{"compound": "interface between AlMg and a-Al2O3, with 7 interfacial O atoms per nm²", "method": "ML-DFT (r2SCAN)", "remark": "a learned potential made the glass; this method failed a lab check", "effective work function of the metal on the dielectric [eV]": 3.3}